Surrogate-model predictions

Q: What does ML-estimated HSE06 give for a pair made of a magnesium dopant on an indium site and a sulfur dopant on an oxygen site in cubic indium(III) oxide?
A: The binding energy for Mg_In′ + S_O•••• → (Mg_In–S_O)••• (positive = bound) is 2.6 eV.